MnScSe (space group P4/nmm, #129) | ML-r²SCAN | phonon free energy F_ph(1000 K): -393 meV per atom
Hf2LaO6 (space group P-31m, #162) | ML-r²SCAN | phonon free energy F_ph(1000 K): -274 meV per atom
Co2GaNb2Sb (space group Cmcm, #63) | ML-r²SCAN | phonon free energy F_ph(1000 K): -341 meV per atom
CrSe (space group Fm-3m, #225) | ML-r²SCAN | phonon free energy F_ph(1000 K): -430 meV per atom
H2O3V (space group C2/c, #15) | ML-r2SCAN+U | phonon free energy F_ph(1000 K): -29 meV per atom
As3GaIn2 (space group I-4m2, #119) | ML-r2SCAN+rVV10 | phonon free energy F_ph(1000 K): -426 meV per atom
Ba2F2O9Ti4 (space group P4/mnc, #128) | ML-r²SCAN | phonon free energy F_ph(1000 K): -233 meV per atom
TcH3 (space group Pm) | ML-r2SCAN+rVV10 | phonon free energy F_ph(1000 K): 14 meV per atom
O6Sb2SnZn (space group R3, #146) | ML-r²SCAN | phonon free energy F_ph(1000 K): -262 meV per atom
Ba2MgHg2S4 (space group C2/m) | ML-r2SCAN+rVV10 | phonon free energy F_ph(1000 K): -468 meV per atom
Cs3(B12H12)Cl (space group R-3m) | ML-r²SCAN | phonon free energy F_ph(1000 K): -27 meV per atom
O4PuSc (space group R-3m, #166) | ML-r2SCAN+U | phonon free energy F_ph(1000 K): -217 meV per atom